Estimates, from a fitted model

ML-estimated thermal conductivity [W/(m K)]:
K18CdMn3S13 | 1.4
Ca4FeNd3O10 (Cm) | 2.2
LaPdSb (F-43m) | 1.7
La3VO7 (Fm-3m) | 1.5
AgY(CrO4)2 | 1.8
KNdSb | 4.0
Sr0.05Pb0.95O2 | 6.8
Ti3N4 (I-43d) | 8
BaRh2S4 | 2.6
Rb3Bi3TeI7Cl3 | 0.24
CaRbPO4 | 1.9
Mn3Tl2Te6 | 2.5
Bi2C(SeO3)4 | 1.1
diopside-type CaMg(GeO3)2 | 5.5
BiFSe3SnSr | 0.59
Ba0.6Sr0.4SnO3 | 3.7
Cu8SnTe6 | 1.1
MgGeP0.72As1.28 | 7.5
Cs9BiS6 | 0.39
CaGa2SnS6 | 1.3
Si3RuSb4 | 5.6
Ge0.9B0.1 (Cmcm) | 18
CaSnAs2 | 2.6
Rh3Nb2Se2 | 3.4